Estimated by a model fitted to DFT

ML-predicted HSE06 run on wurtzite GaN, substitutional Ta on the Ga site directly beside S occupying one N site (remark: shallow levels aren't counted) finished: ε(+2/+1) above the valence band maximum = 2.12 eV
surrogate HSE06 run on HfO2 in Pca21, H_i-Li_i pair (remark: shallow levels aren't counted) finished: transition level for +2/0 relative to the VBM = 3.82 eV
ML-predicted HSE06 run on HfZrO4 in Pc, vacancy on the Zr site beside N on the O site, an ordered alloy (remark: shallow levels aren't counted) finished: transition level above valence band (+1/0) = 2.3 eV
ML-predicted HSE06 run on zircon (ZrSiO4), Hf on Si's site next to interstitial Li (remark: shallow levels aren't counted) finished: transition level above valence band (+1/-1) = 5.65 eV
ML-hybrid DFT (HSE06) run on monoclinic ZrO2 in P21/c, Lu on Zr's site next to interstitial vanadium (V, which isn't a vacancy) (remark: shallow levels aren't counted) finished: E(0/-1) - E_VBM = 4.26 eV
ML-estimated HSE06 run on InGaZnO4 in P2/m, nearest-neighbour configuration of Na at a site normally held by In and the Y-on-Ga substitution, an ordered alloy (remark: shallow levels aren't counted) finished: transition level above valence band (0/-1) = 0.68 eV
ML-HSE06 run on alpha-Al2O3, nearest-neighbour configuration of a single O interstitial and F substituting for O (remark: shallow levels aren't counted) finished: location of ε(+2/+1) above the valence band edge = 0.74 eV
estimated HSE06 run on β-Si3N4, one Mn atom in an interstitial position next to the O-on-N substitution (remark: shallow levels aren't counted) finished: energy of the +2/+1 transition above the valence band top = 1.92 eV
ML-predicted HSE06 run on 3C-SiC, complex of Au occupying one C site and Ge at a site normally held by C at nearest-neighbour separation (remark: shallow levels aren't counted) finished: (+1/0) level measured from the valence band maximum = 0.92 eV
estimated HSE06 run on cubic Y2O3, interstitial Y atom immediately neighbouring the Sn_Y substitutional defect (remark: shallow levels aren't counted) finished: position of the 0/-2 level above the VBM = 5.21 eV
ML-predicted HSE06 run on α-quartz SiO2 in P3221, Te_O-V_Si pair (remark: shallow levels aren't counted) finished: ε(-1/-2) − E_V = 5.66 eV
ML-estimated HSE06 run on 2H-MoS2, 1NN complex of Sn on the Mo sublattice with substitutional Si on the S site (remark: shallow levels aren't counted) finished: transition level above valence band (0/-1) = 0.32 eV
surrogate HSE06 run on rutile SnO2, nearest-neighbor pair of a Nb_Sn substitution and a C_O substitution (remark: shallow levels aren't counted) finished: energy of the +5/+3 transition above the valence band top = 1.23 eV
ML-predicted HSE06 run on β-Ga2O3, nearest-neighbor pair of a Ga_i interstitial and a F atom at an interstitial site (remark: shallow levels aren't counted) finished: +2/0 level relative to the VBM = 4 eV
ML-HSE06 run on zinc-blende GaP in F-43m, Ti-on-Ga substitution in the first coordination shell of Ni at a site normally held by Ga (remark: shallow levels aren't counted) finished: position of the -1/-2 level above the VBM = 2.24 eV
ML-estimated HSE06 run on wurtzite AlN, Ca on Al's site next to P on N's site (remark: shallow levels aren't counted) finished: ε(+4/+3) − E_V = 0.63 eV